Estimates, from a fitted model

# ML-estimated refractive index; ML-estimated band gap [electron-volts]; ML-estimated volume per atom [Å³/atom]
In6 Sn1 Te16 Tl3 Y3 is 3.42 0.9 33.3
KCdF0.4Cl2.6 is 1.68 5.1 24.9
Na1 O6 Ta1 W1 is 2.12 3.6 12.65
Cl16 Cs6 Pd3 is 1.85 2.0 30.6
Bi2 O9 Sc2 Tb2 is 2.21 2.8 14.18
As2 C2 Mg1 is 2.62 2.2 18.24
Cu1 O2 Rb2 is 1.84 1.7 20.8
Cs0.8K0.2BrO3 is 1.65 5.4 19.72
Ag6 Ge2 Ni2 O15 Te2 is 2.12 2.0 12.66
Ga2 Ge3 O12 Sr3 is 1.80 4.7 12.76
BSb0.8Bi0.2 is 3.78 1.1 18.11
ZnGaGeO4(OH) is 1.77 4.6 11.27
monoclinic NaIn0.9Mn0.1Si2O6 (C2/c) is 1.68 3.5 11.44
As3 Ba3 O1 Ta1 is 3.05 1.1 30.4
C1 F1 K1 Mg1 O3 is 1.52 7.4 12.47
K2.7Cs0.3TeF is 1.87 3.4 30.3
Se0.96S0.04O2 is 1.96 4.3 14.73
Cd2 Eu5 F1 P5 is 3.20 0.74 24.3
Ba3TeW3O14 is 2.01 3.8 15.22
Fe1 H1 O5 Si1 Zn1 is 1.92 2.7 10.07